Machine-learning estimates, not calculations

At the estimated hybrid DFT (HSE06) level, Be on Si's site next to interstitial Cu in α-quartz SiO2 [P3221] (remark: shallow levels aren't counted) shows a transition level above valence band (0/-1) of 2.74 eV.
At the ML-hybrid DFT (HSE06) level, the Al_C-Ru_Si complex in 4H-silicon carbide shows a binding energy (positive if they attract) (Al_C(-1) + Ru_Si(-1) → Al_C–Ru_Si(-2)) of 0.09 eV.